The numbers that follow are not calculations or measurements: all are machine-learned estimates of what the specified method would give. Some random noise has been added.

For a system consisting of V_{N}–Li_{i} in orthorhombic Si2N2O (Cmc2_1), the ML-predicted hybrid DFT (HSE06) pair binding energy (positive = bound) for neutral pair from neutral constituents is 4.1 eV.
With the ML-predicted hybrid DFT (HSE06) functional, the binding energy of the complex (neutral defects, > 0 is attractive) for P on N's site next to interstitial Fe in wurtzite GaN (P63mc) works out to about 1.2 eV.
We report the ML-predicted hybrid DFT (HSE06) binding energy Eb (energy released on pairing) for neutral pair from neutral constituents for the Cl-Fe pair (ClO–FeSi) in zircon (ZrSiO4) as about 5.5 eV.
Using ML-predicted hybrid DFT (HSE06), we find that the binding energy (positive if they attract) (between neutral defects) for N on O's site next to Se on O's site in wurtzite BeO (P63mc) is about 1.9 eV.
Estimated association energy for neutral defects (energy released on pairing) for a Zn-for-W substitution paired with C in an interstitial position in 2H-tungsten(IV) sulfide (P6₃/mmc) (ML-predicted hybrid DFT (HSE06)): about 2.5 eV.
Method: ML-predicted hybrid DFT (HSE06); property: binding energy (positive if they attract) (between neutral defects); structure: a Zn substitutional on Zr complexed with a Cl substitutional on O in monoclinic zirconia (P2₁/c); value: 5.64 eV.
For the P$_{Si}$–Mo$_{i}$ pair in zircon-type ZrSiO$_{4}$, the ML-predicted hybrid DFT (HSE06) association energy for neutral pair from neutral constituents (energy cost of separating the pair) is 0.8 eV.
According to ML-predicted hybrid DFT (HSE06), the binding energy of the complex (positive = bound) for neutral pair from neutral constituents for a phosphorus–silicon defect pair (P_O–Si_O) in monoclinic indium gallium zinc oxide (P2/m, alloy with ordered site occupancy) equals 1.93 eV.
Going by ML-predicted hybrid DFT (HSE06), the pairwise binding energy for a complex of the Be-on-W substitution and Sn at a site normally held by W at nearest-neighbour separation in single-layer WS2 (remark: all defects neutral) should be 1.6 eV.
In the case of the Ba-Sb pair (Ba<sub>Zr</sub>–Sb<sub>Hf</sub>) in hafnium zirconate (#7, chemically ordered alloy), the binding energy (positive if they attract) (between neutral defects) from ML-predicted hybrid DFT (HSE06) is about 4.7 eV.
Within ML-predicted hybrid DFT (HSE06), the binding energy (neutral defects, energy released on pairing) for Sc on Zr's site next to interstitial Sc in ZrSiO4 (I41/amd) comes to 6.7 eV.
If you need the binding energy (positive if they attract) (between neutral defects) for a defect pair of a chlorine substitutional on sulfur and an interstitial fluorine atom in 2H-tungsten disulfide, ML-predicted hybrid DFT (HSE06) gives 1.4 eV.
ML-predicted hybrid DFT (HSE06) binding energy (positive if they attract) (between neutral defects) for the Ti-Ag pair (Ti_i–Ag_In) in CuAu-I ordered In0.5Ga0.5As (ordered alloy phase): 1.9 eV.
We consider interstitial Hf next to interstitial O in tetragonal SrTiO3 (I4/mcm), for which the ML-predicted hybrid DFT (HSE06) binding energy of the complex for neutral pair from neutral constituents (positive if bound) is about 3.88 eV.
Estimated binding energy (positive if they attract) (between neutral defects) for the complex formed by interstitial scandium and magnesium replacing gallium in zinc-blende GaP (ML-predicted hybrid DFT (HSE06)): about 2.9 eV.
Turning to the selenium–arsenic complex (Se_N–As_Ga) in alpha-gallium(III) nitride, the ML-predicted hybrid DFT (HSE06) E_b (neutral pair from neutral constituents, positive means attraction) amounts to -0.5 eV.
Going by ML-predicted hybrid DFT (HSE06), the complex binding energy for neutral defects (isolated defects minus complex) for a P–Sb defect pair (P_Zr–Sb_O) in baddeleyite (zirconia) should be 4.6 eV.
The table lists the ML-predicted hybrid DFT (HSE06) binding energy Eb (neutral pair from neutral constituents, energy released on pairing) for the W(i)–v(Zn) pair in InGaZnO4 (IGZO) (P2/m, No. 10, ordered alloy phase) as 8.3 eV.
